Estimates, from a fitted model

Columns: ML-estimated melting point T_m [K]; ML-estimated formation enthalpy [eV atom⁻¹]; ML-estimated volume modulus [GPa]; ML-estimated Debye temperature [kelvin]
AgTmSe$_2$ = 1400, -1.3, 57, 199
TaH$_5$ = 500, 0.09, 57, 357
tetragonal TlAlTe$_2$ (I4/mcm, No. 140) = 1100, -0.52, 23.1, 154
TlYS2 = 1600, -1.7, 48.5, 228
Fe$_4$Nd$_2$Ca$_3$Ge$_{22}$ = 1100, -0.33, 84, 331
Mo$_6$LuO$_8$ = 1800, -2.0, 176, 413
SmCs$_3$Cl$_6$ = 1100, -2.5, 15.3, 142
Nb$_2$Mo = 2500, -0.09, 207, 337
tetragonal Ni$_2$Zn (I4/mmm, No. 139) = 1300, -0.18, 162, 395
PdClF = 770, -1.1, 38.9, 205
PAu$_2$ = 980, 0.00, 101, 170
RbGaO$_2$ = 1700, -2.1, 74, 342
LiTm2O5 = 1800, -3.0, 116, 388
CaSi2Fe2O8 = 1500, -2.7, 110, 558
KTmTiTe2S2 = 1300, -1.5, 32.2, 188
tetragonal Yb$_2$Cd (I4/mcm, No. 140) = 960, -0.29, 31.2, 149
SrLa$_2$ = 1100, -0.01, 19.6, 146
RbF2 = 590, -2.0, 22.1, 184
SnNi$_2$O$_4$ = 2100, -1.6, 189, 494
RbTe$_2$ = 800, -0.64, 15.0, 133
Y$_2$Rb$_3$Br$_9$ = 980, -2.2, 14.3, 141
HfIn2 = 1400, -0.27, 89, 245
Cu1.8Na0.2FeSnSe4 = 970, -0.39, 51, 222
monoclinic chlorine azide (N$_3$Cl) (C2/m, No. 12) = 240, 0.55, 7.5, 185
cubic GeHg$_3$ (Pm$\bar{3}$m, No. 221) = 390, 0.08, 41.8, 82.7
cubic GdRb$_3$Cl$_6$ (Fm$\bar{3}$m, No. 225) = 1000, -2.4, 17.4, 168
Ge$_2$SbS$_2$I$_3$ = 620, -0.30, 16.5, 145
cubic PbSc$_2$ (Fm$\bar{3}$m, No. 225) = 1900, -0.59, 69, 259
rhombohedral Al$_2$CdGeS$_6$ (R3, No. 146) = 1300, -1.0, 41.3, 294
P21/c TeBr4 = 440, -0.40, 10.2, 113
CrK$_3$H$_6$ = 740, -0.22, 16.2, 293
ZnSr$_5$O$_6$ = 2000, -2.8, 102, 401